Neural-network predictions for real and hypothetical materials (not first-principles results):

strontium hafnium manganese oxide (Sr<sub>2</sub>HfMnO<sub>6</sub>) in I4/mmm
functional: ML-r2SCAN+U
highest phonon frequency: 866 cm-1